Rough figures, taken from calculations and perturbed at random

Formula	Symmetry	Case	Theory	Remark	Result
WSe2	-	Ar interstitial in the 0 charge state, bulk 2H	approximate r2SCAN	r2SCAN's barrier changed by -0.32 eV from the smaller supercell to the larger, so it may not be converged in the cell's size	kinetic barrier to long-range diffusion (within the (0 0 1) plane) 1.3 eV
CaF2	Fm-3m	germanium migration by the interstitial mechanism, fluorite-type, charge +2	approximate HSE06	r2SCAN's barrier changed by -0.34 eV from the smaller supercell to the larger, so it may not be converged in the cell's size	rate-limiting migration barrier (in all three dimensions) 2.05 eV
rutile TiO2	-	Ar_i in charge state 0	approximate r2SCAN	In r2SCAN a form with the displaced host atom further from the guest, or the host further rearranged, lies up to 0.3 eV below the lowest compact form	rate-limiting migration barrier (along [0 0 1]) 1.17 eV
BeO	-	mobile interstitial Zn with charge 0, wurtzite	approximate r2SCAN	-	migration barrier (within the (0 0 1) plane) 1.49 eV
quartz-type GeO2	-	Ni in interstitial configuration [+1], unpaired electrons: 1	approximate r2SCAN	-	activation energy for migration (along [0 0 1]) 0.63 eV
hcp Co	-	Co-site Nb with an adjacent Co vacancy	approximate r2SCAN	-	migration barrier (in all three dimensions) 1.37 eV
GaAs	F-43m	Hf migration by the vacancy mechanism, zinc-blende, on Ga's site, paired with a vacancy of Ga, charge -2	approximate r2SCAN	-	activation energy for migration (in all three dimensions) 2.25 eV
SiC	P63mc	interstitial Ag in charge state +1, 4H	approximate r2SCAN	-	activation energy for migration (within the (0 0 1) plane) 0.42 eV
Si2N2O	Cmc21	migration of interstitial Ca, orthorhombic, charge +2	approximate r2SCAN	-	migration energy (along [0 0 1]) 0.82 eV
SiGe	F-43m	interstitial phosphorus diffusion, ordered zinc-blende, charge +1	approximate r2SCAN	-	diffusion barrier (in all three dimensions) 0.74 eV
zinc-blende ZnS	-	diffusing Ge interstitials in the 0 charge state	approximate r2SCAN	-	migration barrier (in all three dimensions) 0.85 eV
In2O3	Ia-3	+2 state of Fe atom at an interstitial site, bixbyite, unpaired electrons: 4	approximate r2SCAN	-	energy barrier for diffusion (excluding formation) (in all three dimensions) 0.7 eV
In0.5Ga0.5As, with In and Ga in alternate (001) planes (the real alloy is mostly random)	-	mobile interstitial Fe in charge state +1, unpaired electrons: 3	approximate HSE06	The search reached its limit of time before it had tried every likely hop, so a lower path is likelier than usual	migration barrier (within the (0 0 1) plane) 0.09 eV
Y3Al5O12	Ia-3d	Li in interstitial configuration in charge state +1, garnet	approximate HSE06	-	migration barrier (in all three dimensions) 0.39 eV
SnO	-	Fe interstitial carrying total charge +1, tetragonal, unpaired electrons: 3	approximate r2SCAN	-	diffusion barrier (within the (0 0 1) plane) 0.63 eV
AlAs	-	Sc(Al) diffusing via V(Al) with charge -3, zinc-blende	approximate HSE06	-	diffusion barrier (in all three dimensions) 2.06 eV
LaAlO3	R-3c	migration of interstitial gold, rhombohedral, charge -1	approximate r2SCAN	-	rate-limiting migration barrier (within the (1 -1 2) plane) 1.5 eV
SnO2	-	-4 state of Ge_Sn bound to a nearest-neighbour Sn vacancy, rutile	approximate r2SCAN	r2SCAN's barrier changed by -0.31 eV from the smaller supercell to the larger, so it may not be converged in the cell's size	rate-limiting migration barrier (in all three dimensions) 2.48 eV
bulk 2H-MoS2	-	Cl interstitial in charge state -1	approximate r2SCAN	r2SCAN's barrier changed by -0.26 eV from the smaller supercell to the larger, so it may not be converged in the cell's size	activation energy for migration (within the (0 0 1) plane) 1.24 eV
crystalline InGaZnO4, with Ga and Zn ordered in rows	-	mobile interstitial Ag, q = +2, unpaired electrons: 1	approximate r2SCAN	In r2SCAN a form with the displaced host atom further from the guest, or the host further rearranged, lies up to 0.2 eV below the lowest compact form	migration barrier (along [0 1 0]) 0.74 eV
C	-	Te_C bound to a nearest-neighbour C vacancy in charge state 0, diamond-cubic	approximate HSE06	r2SCAN's barrier changed by -0.51 eV from the smaller supercell to the larger, so it may not be converged in the cell's size	migration barrier (in all three dimensions) 11.45 eV
HfZrO4	-	Ta interstitial with charge +2, ordered ferroelectric, unpaired electrons: 1	approximate r2SCAN	-	migration barrier (along [0 0 1]) 2.31 eV
ZnSe	F-43m	Mo migration by the interstitial mechanism, zinc-blende, charge +1, unpaired electrons: 1	approximate r2SCAN	The search reached its limit of time before it had tried every likely hop, so a lower path is likelier than usual; If the spin changes on the way, to 3 unpaired electrons, the barrier in r2SCAN could be as low as 0.98 eV; If the spin changes on the way, to 5 unpaired electrons, the barrier in r2SCAN could be as low as 0.67 eV	energy barrier for diffusion (excluding formation) (in all three dimensions) 1.3 eV
GaSb	F-43m	Si migration by the interstitial mechanism, zinc-blende, charge 0	approximate HSE06	-	migration energy (in all three dimensions) 0.84 eV
ZnTe	F-43m	vacancy-assisted Se on Te sites (with V_Te) in the 0 charge state, zinc-blende	approximate r2SCAN	-	long-range migration barrier (in all three dimensions) 2.11 eV
SrTiO3	I4/mcm	interstitial Co atoms carrying total charge +2, tetragonal, unpaired electrons: 1	approximate HSE06	The search reached its limit of time before it had tried every likely hop, so a lower path is likelier than usual; If the spin changes on the way, to 3 unpaired electrons, the barrier in r2SCAN could be as low as 1.56 eV; If the spin changes on the way, to 3 unpaired electrons, the barrier in HSE06 could be as low as 1.48 eV	migration barrier (in all three dimensions) 2.11 eV
TiN	Fm-3m	Ta_Ti bound to a nearest-neighbour Ti vacancy, rock-salt	approximate r2SCAN	-	migration barrier (in all three dimensions) 4.95 eV
ZrN	-	C_N–V_N complex, rock-salt	approximate r2SCAN	-	energy barrier for diffusion (excluding formation) (in all three dimensions) 5.02 eV
Ga2O3	C2/m	N migration by the interstitial mechanism, β-phase, charge +3	approximate r2SCAN	-	kinetic barrier to long-range diffusion (along [0 1 0]) 0.79 eV
CdTe	F-43m	B_int in the +1 charge state, zinc-blende	approximate r2SCAN	-	kinetic barrier to long-range diffusion (in all three dimensions) 0.52 eV
MgO	-	F_O + V_O complex [+3], rock-salt	approximate HSE06	The guest and the vacancy have formal charges of one sign, so they may repel, and be kept together only by the definition	migration barrier (in all three dimensions) 1.83 eV
HfO2	Pca21	migration of interstitial Al, polar orthorhombic, charge +3	approximate r2SCAN	1 of the search's elastic bands or relaxations gave no result, which could hide a lower path	migration barrier (along [0 0 1]) 2.46 eV